Machine-learning estimates for known or invented materials

Calculations on Zn3AlB (zinc aluminum boride) [R-3c] with ML-r2SCAN yield an elastic constant (C11) of 190 GPa. With ML-r2SCAN, we obtain for Hf2Pt5Cu2 intermetallic [P4/mmm] a unscreened plasma energy of free electrons of 3.88 eV. With ML-r2SCAN with HSE06 band edges, we obtain for interstitial O in Mg2IrTcO6 [P-1] (in the growth that favours it most) (remark: further charges may be stable) a formation energy with Fermi level at valence band top (charge +2) of 2.29 eV. With ML-r2SCAN, we obtain for BaCd2F8 (barium cadmium fluoride) [I422] an electron mass (along c) of 6.6 m_e. With ML-r2SCAN, we obtain for Ba3MoO5 (barium molybdenum oxide) [P4/ncc] an elastic constant (C66) of 40.4 GPa. Calculations on TaNiPdCo intermetallic [I-4m2] with ML-r2SCAN yield a mean interband ε2 from 800 to 2500 nm of 31.6. With ML-r2SCAN+U, we obtain for Rb2SrVF6 (rubidium strontium vanadium fluoride) [Fm-3m] a magnetisation of 0.217 T. With ML-r2SCAN, we obtain for RbK2VO4 (rubidium potassium vanadium oxide) [I-4m2] an electron mass (along c) of 2.15 m_e. With ML-r2SCAN+U, we obtain for K2CuF8 (potassium copper fluoride) [P-1] a Curie Weiss temperature of -2 K. Calculations on Co3 Ge1 Ni1 Ti2 Tl1 [Cc] with ML-r2SCAN yield a universal anisotropy index of 0.116. With ML-r2SCAN, we obtain for K3In4Ca4 intermetallic [Immm] a least unscreened plasma energy over polarisations of 1.24 eV. With ML-r2SCAN, we obtain for Pt2Cu2P (platinum copper phosphide) [Ccc2] a lowest plasma frequency of 2.70 eV.